Neural-network predictions for possibly hypothetical materials

[ML-r²SCAN with hybrid band edges] amorphous Al0.8Tm0.2O1.29N0.14 on GaN (remark: a learned potential made the glass; this method failed a lab check; 4f levels left out): electron barrier = 2.13 eV
[ML-r²SCAN with hybrid band edges] amorphous Mg2Y2O5 on monolayer MoS2 (remark: a learned potential made the glass; this method failed a lab check): electron barrier = 3.30 eV
[ML-r²SCAN with hybrid band edges] GaN with an amorphous Hf₀.₈Tm₀.₂O₁.₃₈N₀.₃₅ overlayer (remark: a learned potential made the glass; this method failed a lab check; 4f levels left out): electron barrier = 1.32 eV
[ML-r²SCAN with hybrid band edges] 4H-SiC with an amorphous Mg₀.₇Si₀.₃O₀.₉₅N₀.₂₄ overlayer (remark: a learned potential made the glass; this method failed a lab check): electron barrier = 0.66 eV
[ML-r²SCAN with hybrid band edges] GaN with an amorphous Al₀.₉Si₀.₁O₁.₅₅ overlayer (remark: a learned potential made the glass; this method failed a lab check): electron barrier = 2.83 eV
[ML-r²SCAN with hybrid band edges] amorphous LaPO4 on Si3Ge (remark: a learned potential made the glass; this method failed a lab check): electron barrier = 3.32 eV
[ML-r²SCAN with hybrid band edges] Si₃Ge with an amorphous Zr₀.₈Mg₀.₂O₁.₈ overlayer (remark: a learned potential made the glass; this method failed a lab check): electron barrier = 1.55 eV
[ML-r²SCAN with hybrid band edges] 4H-SiC with an amorphous Al₀.₉Sc₀.₁S₁.₅ overlayer (remark: a learned potential made the glass; this method failed a lab check): electron barrier = 0.89 eV
[ML-r²SCAN with hybrid band edges] monolayer WSe₂ with an amorphous Hf₀.₇Ga₀.₃O₁.₃₅P₀.₃₄ overlayer (remark: a learned potential made the glass; this method failed a lab check): electron barrier = 1.08 eV
[ML-r²SCAN with hybrid band edges] InAlAs₂ with an amorphous Er₀.₅Zn₀.₅O₀.₉₁N₀.₂₃ overlayer (remark: a learned potential made the glass; this method failed a lab check; 4f levels left out): electron barrier = 0.54 eV
[ML-r²SCAN with hybrid band edges] GaN with an amorphous Zr₀.₉Ga₀.₁O₁.₉₅ overlayer (remark: a learned potential made the glass; this method failed a lab check): electron barrier = 1.36 eV
[ML-r²SCAN with hybrid band edges] 4H-SiC with an amorphous Ga₂Sr₂O₅ overlayer (remark: a learned potential made the glass; this method failed a lab check): electron barrier = -0.33 eV
[ML-r²SCAN with hybrid band edges] GaN with an amorphous Ti₀.₇Sr₀.₃O₁.₇ overlayer (remark: a learned potential made the glass; this method failed a lab check): electron barrier = 1.18 eV
[ML-r²SCAN with hybrid band edges] amorphous La0.7Mg0.3O1.35 on GaN (remark: a learned potential made the glass; this method failed a lab check): electron barrier = 1.63 eV
[ML-r²SCAN with hybrid band edges] 4H-SiC with an amorphous Ti₀.₈Ge₀.₂O₁.₇₁N₀.₁₉ overlayer (remark: a learned potential made the glass; this method failed a lab check): electron barrier = -0.26 eV
[ML-r²SCAN with hybrid band edges] InGaP₂ with an amorphous Ti₀.₉Sc₀.₁O₁.₉₅ overlayer (remark: a learned potential made the glass; this method failed a lab check): electron barrier = 0.66 eV